Surrogate-model predictions

compound  symmetry  system  method  remark  result
zinc-blende GaAs  F-43m  La on Ga's site next to Zr on Ga's site  ML-hybrid DFT (HSE06)  -  pairing energy for (La_Ga–Zr_Ga)⁺ from La_Ga⁰ + Zr_Ga⁺ (positive if bound) 0.05 eV
θ-alumina  -  Te_i diffusion, q = +2  estimated DFT (r2SCAN)  -  migration barrier 0.79 eV
CuAu-I ordered InGaAs2  P-4m2  Sn on Ga's site next to Ta on In's site, an ordered alloy  ML-predicted hybrid DFT (HSE06)  -  pairing energy for (Sn_Ga–Ta_In)⁺ from Sn_Ga⁺ + Ta_In⁰ (positive if bound) 0.07 eV
ordered ferroelectric Hf0.5Zr0.5O2  -  Ca_i diffusion, q = +2  ML-DFT (r2SCAN)  -  migration barrier 2.1 eV
2H-MoS2  P63/mmc  B on Mo's site next to Sr on Mo's site  surrogate hybrid DFT (HSE06)  -  pairing energy for neutral defects (positive if bound) 1.8 eV
rutile tin dioxide  -  interstitial vanadium diffusion, q = +2  ML-estimated hybrid DFT (HSE06)  -  migration barrier 1.04 eV
zinc-blende boron nitride  -  Cu_i diffusion, q = 0  ML-hybrid DFT (HSE06)  -  migration barrier 0.52 eV
GaN (gallium nitride)  -  W_Ga–Y_Ga  ML-predicted hybrid DFT (HSE06)  -  pairing energy for EF at midgap (positive if bound) 0.17 eV
Si (silicon)  -  F at an interstitial site paired with vanadium at an interstitial site  ML-predicted hybrid DFT (HSE06)  shallow levels aren't counted  (2+/+) charge transition level above the VBM 0.05 eV
3C-SiC  F-43m  B on C's site next to Sn on C's site  ML-estimated hybrid DFT (HSE06)  shallow levels aren't counted  (0/-) charge transition level above the VBM 1.53 eV
monoclinic InGaZnO4 (IGZO)  P2/m  Ta_Ga–V_O, an ordered alloy  surrogate hybrid DFT (HSE06)  -  pairing energy for EF at the VBM (positive if bound) -1.23 eV
tetragonal strontium titanate  -  Ta_Sr–Zn_Sr  surrogate hybrid DFT (HSE06)  -  pairing energy for (Ta_Sr–Zn_Sr)²⁺ from Ta_Sr²⁺ + Zn_Sr⁰ (positive if bound) 0.18 eV
HfO2  Pca21  Na on Hf's site next to interstitial Cr  surrogate hybrid DFT (HSE06)  shallow levels aren't counted  (3-/4-) charge transition level above the VBM 5.58 eV
monoclinic gallium oxide  -  Cu_Ga–Hf_Ga  surrogate hybrid DFT (HSE06)  -  pairing energy for (Cu_Ga–Hf_Ga)⁰ from Cu_Ga⁻ + Hf_Ga⁺ (positive if bound) 0.57 eV
InP (indium phosphide)  -  V_P–Be_i  ML-hybrid DFT (HSE06)  shallow levels aren't counted  (+/0) charge transition level above the VBM 1.3 eV
ordered zinc-blende Si0.5Ge0.5  -  Cr_i diffusion, q = +2  ML-estimated hybrid DFT (HSE06)  -  migration barrier 0.8 eV
baddeleyite (zirconia)  -  Ba_Zr–C_i  ML-estimated hybrid DFT (HSE06)  -  pairing energy for EF at the CBM (positive if bound) -0.45 eV
rhombohedral lithium tantalate  -  H_i diffusion, q = -1  surrogate DFT (r2SCAN)  -  migration barrier 0.74 eV
bixbyite indium oxide  -  C_O–Ca_In  ML-estimated hybrid DFT (HSE06)  -  pairing energy for neutral defects (positive if bound) 3.17 eV
GaSb (gallium antimonide)  -  W_i diffusion, q = 0  ML-DFT (r2SCAN)  -  migration barrier 0.87 eV
cubic boron arsenide  -  complex of an interstitial Na atom and a Br atom occupying an As lattice site  ML-hybrid DFT (HSE06)  shallow levels aren't counted  (3+/2+) charge transition level above the VBM 0.21 eV
Ge (germanium)  -  Be_i–O_i  ML-hybrid DFT (HSE06)  -  pairing energy for neutral defects (positive if bound) 0.67 eV
wurtzite AlN  P63mc  Fe on Al's site next to Ge on Al's site  ML-estimated hybrid DFT (HSE06)  -  pairing energy for EF at midgap (positive if bound) 0.02 eV
beta-silicon nitride  -  Be_Si–V_Si  ML-estimated hybrid DFT (HSE06)  -  pairing energy for neutral defects (positive if bound) 1.79 eV
GaP (gallium phosphide)  -  Li_Ga–Y_Ga  ML-estimated hybrid DFT (HSE06)  shallow levels aren't counted  (-/2-) charge transition level above the VBM 0.62 eV
ZnSe (zinc selenide)  -  vacancy-assisted diffusion of substitutional Zr on Zn sites, q = -2  ML-estimated hybrid DFT (HSE06)  -  migration barrier 1.7 eV
wurtzite beryllium oxide  -  vacancy-assisted diffusion of substitutional As on Be sites, q = +1  ML-predicted DFT (r2SCAN)  -  migration barrier 2.64 eV
low quartz (silica)  -  Be_Si–Ca_Si  estimated hybrid DFT (HSE06)  -  pairing energy for EF at midgap (positive if bound) -0.39 eV
rutile germanium dioxide  -  S_i diffusion, q = -2  ML-DFT (r2SCAN)  -  migration barrier 0.75 eV